Rough figures, taken from calculations and perturbed at random

approximate r2SCAN run on SiC, Cu_int in charge state +1, 4H finished: rate-limiting migration barrier (in all three dimensions) = 2.16 eV
approximate HSE06 run on InGaZnO4 (P2/m), Mg_Zn-O_i pair, an ordered alloy finished: ε(0/-2) referenced to the valence band edge = 3.28 eV
approximate HSE06 run on cubic Y2O3 (Ia-3), Si_Y substitutional defect adjacent to Si occupying one Y site finished: transition level below conduction band (+3/+2) = 4.97 eV
approximate HSE06 run on rutile SnO2, Nb occupying one Sn site and substitutional N on the O site on neighbouring sites finished: binding energy (positive if they attract) (Fermi level at the conduction band's bottom) = 1.08 eV
approximate HSE06 run on wurtzite AlN, nitrogen vacancy beside a zirconium atom occupying an aluminum site finished: ε(0/-1) referenced to the valence band edge = 4.26 eV
approximate HSE06 run on β-Si3N4, Ti_Si substitutional defect and Mg substituting for Si side by side finished: charge-conserving binding energy for Mg_Si(-1) + Ti_Si(0) → Mg_Si–Ti_Si(-1) = -0.22 eV
approximate HSE06 run on HfZrO4 (Pc), Al atom occupying a Hf site paired with a Si_Hf substitution, an ordered alloy (remark: the host may rearrange around Al_Hf–Si_Hf(+1); the host may rearrange around Al_Hf–Si_Hf(+2)) finished: transition level for +2/+1 relative to the VBM = 1.19 eV
approximate HSE06 run on monoclinic ZrO2, complex of a H atom at an interstitial site and a H interstitial finished: binding energy (positive if they attract) (H_i(-1) + H_i(+1) → H_i–H_i(0)) = 0.9 eV
approximate HSE06 run on wurtzite GaN, boron atom occupying a gallium site next to a Ga_i interstitial (remark: B_Ga–Ga_i(+3) has rearranged away from the named sites) finished: binding energy of the complex formed via B_Ga(0) + Ga_i(+3) → B_Ga–Ga_i(+3) = 3.32 eV
approximate HSE06 run on monoclinic HfO2, Sr substituting for Hf immediately neighbouring one W atom in place of a host Hf atom (remark: the host may rearrange around Sr_Hf–W_Hf(+2)) finished: +2/0 charge-state transition energy above the VBM = 1.28 eV
approximate HSE06 run on zinc-blende SiGe, As on Si's site next to a vacancy of Ge, an ordered alloy (remark: As_Si–v_Ge(-1) can rearrange into a lower defect; As_Si–v_Ge(-2) can rearrange into a lower defect) finished: ε(-1/-2) referenced to the valence band edge = 0.85 eV
approximate HSE06 run on wurtzite ZnO, complex of Al on the Zn site and a vacant Zn site finished: distance of the 0/-1 level below the conduction band = 1.55 eV
approximate r2SCAN run on GeO2 (P42/mnm), Sn_Ge–V_Ge pair in the -4 charge state, rutile finished: hopping barrier for long-range diffusion (along [0 0 1]) = 2.94 eV
approximate HSE06 run on hexagonal La2O3 (P-3m1), nearest-neighbor pair of N on the O site and Ge substituting for La (remark: Ge_La–N_O(+8) may not be converged; the host may rearrange around N_O(+7); N_O(+7) may not be converged) finished: binding energy (attraction positive) for Ge_La(+1) + N_O(+7) → Ge_La–N_O(+8) = 0.31 eV
approximate HSE06 run on α-Al2O3, Cl on O's site next to a vacancy of Al (remark: Cl_O–v_Al(+2) can rearrange into a lower defect; Cl_O–v_Al can rearrange into a lower defect; the host may rearrange around v_Al(+1); v_Al can rearrange into a lower defect) finished: fixed-charge binding energy (q = +2) = 3.36 eV
approximate HSE06 run on rhombohedral LaAlO3, fluorine atom occupying an oxygen site paired with a missing aluminum atom (remark: the host may rearrange around F_O–v_Al(+2); the host may rearrange around v_Al(+1)) finished: binding energy of the complex formed via F_O(+1) + v_Al(+1) → F_O–v_Al(+2) = 0.76 eV
approximate HSE06 run on BN (P63/mmc), fluorine migration by the interstitial mechanism, hexagonal, charge -1 finished: diffusion barrier (within the (0 0 1) plane) = 0.42 eV
approximate HSE06 run on zinc-blende GaAs (F-43m), Si on the Ga sublattice paired with the As vacancy at nearest-neighbour distance (remark: Si_Ga–v_As can rearrange into a lower defect; v_As can rearrange into a lower defect) finished: binding energy with the Fermi level at the valence band's top = -0.21 eV
approximate HSE06 run on rock-salt MgO, Na on Mg's site next to Na on Mg's site finished: reaction energy gain for Na_Mg(-1) + Na_Mg(-1) → Na_Mg–Na_Mg(-2) = -0.63 eV
approximate HSE06 run on wurtzite BeO, vacancy left by a missing O atom adjacent to one B atom in place of a host Be atom (remark: B_Be–v_O can rearrange into a lower defect) finished: binding energy associated with B_Be(-1) + v_O(0) → B_Be–v_O(-1) = 1.53 eV
approximate HSE06 run on bixbyite Sc2O3, O monovacancy next to Si occupying one Sc site finished: transition level above valence band (+2/+1) = 3.72 eV
approximate HSE06 run on In0.5Ga0.5As, with In and Ga in alternate (001) planes (the real alloy is mostly random), Si_In substitutional defect with a single In vacancy as its nearest neighbour finished: position of the 0/-1 level above the VBM = -0.77 eV
approximate HSE06 run on hafnon, HfSiO4, nearest-neighbor pair of nitrogen substituting for oxygen and lanthanum substituting for hafnium finished: ε(-1/-2) above the valence band maximum = 3.57 eV
approximate HSE06 run on diamond, Mg at a site normally held by C as a nearest neighbour of a single Sn atom replacing C finished: energy of the 0/-1 transition above the valence band top = 4.73 eV
approximate HSE06 run on silicon, 1NN complex of one Sb atom in place of a host Si atom with one Te atom in place of a host Si atom finished: defect-pair binding energy for Sb_Si(+1) + Te_Si(+1) → Sb_Si–Te_Si(+2) = -0.27 eV
approximate HSE06 run on α-quartz SiO2 (P3221), Zr in place of one Si atom next to interstitial Cu finished: pair binding energy (Zr_Si(0) + Cu_i(+1) → Zr_Si–Cu_i(+1)) = 0.65 eV
approximate HSE06 run on tetragonal SrTiO3, Nb_Ti-V_O pair (remark: sensitive to the host's soft mode; the perfect host can distort, which the reference lacks) finished: binding energy (attraction positive) for Nb_Ti(+1) + v_O(+2) → Nb_Ti–v_O(+3) = -0.54 eV
approximate r2SCAN run on In2O3 (Ia-3), -4 state of vacancy-mediated Zn_In (V_In partner), bixbyite (remark: The guest and the vacancy have formal charges of one sign, so they may repel, and be kept together only by the definition) finished: activation energy for migration (in all three dimensions) = 1.57 eV
approximate r2SCAN run on Ga2O3, -2 state of the Hf_Ga–V_Ga complex, β-phase (remark: r2SCAN's barrier changed by -0.35 eV from the smaller supercell to the larger, so it may not be converged in the cell's size) finished: migration barrier (along [0 1 0]) = 2.09 eV
approximate HSE06 run on bulk 2H-WS2, nearest-neighbour pair of the Mo_W substitutional defect and O substituting for S finished: energy released by the reaction Mo_W(0) + O_S(0) → Mo_W–O_S(0) = 0.21 eV
approximate HSE06 run on cuprite (Cu2O), N_O-V_Cu pair (remark: the host may rearrange around v_Cu(0)) finished: complex binding energy with E_F at the valence band's top = 0.03 eV
approximate HSE06 run on AlAs (F-43m), Ca_Al bound to a nearest-neighbour Al vacancy, q = -4, zinc-blende (remark: The guest and the vacancy have formal charges of one sign, so they may repel, and be kept together only by the definition; In r2SCAN a form with the empty site further from the guest, or the host further rearranged, lies up to 0.1 eV below the lowest compact form; The r2SCAN search in 216 sites also met a path whose top is at only about 1.5 eV) finished: rate-limiting migration barrier (in all three dimensions) = 2.17 eV